These calculated values have been blurred a little, so none is exact.

Approximate HSE06 puts the binding energy of the complex (isolated defects minus complex) for neutral pair from neutral constituents for silicon at the gallium position next to beryllium at the gallium position (Si$_{\mathrm{Ga}}$–Be$_{\mathrm{Ga}}$) in wurtzite gallium mononitride (#186) at about 3.52 eV.
Our approximate r²SCAN estimate of the metastable (2+/3+) defect level above the top of the valence band for phosphorus at the silicon position next to carbon at the oxygen position (P$_{\mathrm{Si}}$–C$_{\mathrm{O}}$) in alpha-quartz silicon(IV) oxide (#154) (remark: the host may rearrange around C_O–P_Si(+3); C_O–P_Si(+3) may not be converged) is 0.44 eV.
For the binding energy of the complex (isolated defects minus complex) for Sn$_{\mathrm{Hf}}$ (q = 0) + O$_{\mathrm{i}}$ (q = -2) ⇌ (Sn$_{\mathrm{Hf}}$-O$_{\mathrm{i}}$) (q = -2) of interstitial oxygen next to tin at the hafnium position (O$_{\mathrm{i}}$–Sn$_{\mathrm{Hf}}$) in monoclinic hafnium(IV) oxide, approximate r²SCAN yields about 0.05 eV.
Based on approximate HSE06, the highest transition-state energy among solute hops for the germanium–vacancy pair moving on the aluminum sublattice in aluminium arsenide (AlAs) (#216, zinc-blende, -2 charge state) is estimated at about 2.18 eV.
If you need the GB segregation energy E$_{seg}$ per defect for a Σ27(115) grain boundary in Co with substitutional Si at the tight site, approximate LDA (VASP) gives 0.2 eV.
Density functional theory with approximate r²SCAN puts the interface segregation energy with respect to a bulk-like site in In$_{0.5}$Ga$_{0.5}$P for interstitial F at the In$_{0.5}$Al$_{0.5}$P/In$_{0.5}$Ga$_{0.5}$P(001) interface (1.55 x 10^14 cm^-2) at about -0.6 eV.
Within approximate HSE06, the binding energy of the complex (isolated defects minus complex) for N$_{\mathrm{O}}$ (q = -1) + N$_{\mathrm{O}}$ (q = 0) ⇌ (N$_{\mathrm{O}}$-N$_{\mathrm{O}}$) (q = -1) for nitrogen at the oxygen position next to nitrogen at the oxygen position (N$_{\mathrm{O}}$–N$_{\mathrm{O}}$) in magnesium monoxide (MgO) (#225) comes to about 0.1 eV.
The approximate r²SCAN functional places the energy barrier for three-dimensional migration for the calcium–vacancy pair moving on the gallium sublattice in gallium monoarsenide (GaAs) (#216, zinc-blende, -4 charge state) (remark: The guest and the vacancy have formal charges of one sign, so they may repel, and be kept together only by the definition; The r2SCAN search in 216 sites also met a path whose top is at only about 1.9 eV; The lowest form's or the saddle's largest moves, in the smaller cell and then in HSE06, add up to over 0.8 Å, so HSE06's value is less sure) at about 1.96 eV.
The short answer is that the approximate r²SCAN single-vacancy formation energy for the silicon–vacancy pair moving on the gold sublattice in gold (Au) (#225, fcc) is 0.09 eV.
Within approximate HSE06, the energy barrier for three-dimensional migration for In migration by the interstitial mechanism in TiO2 (P42/mnm, rutile, charge +3) (remark: In r2SCAN a form with the displaced host atom further from the guest, or the host further rearranged, lies up to 0.5 eV below the lowest compact form) comes to about 0.59 eV.
We report the approximate r²SCAN E$_b$(sol–vac) (attraction positive) for the cobalt–vacancy pair moving on the ruthenium sublattice in elemental ruthenium (Ru) (#194, hcp) as 0.0 eV.
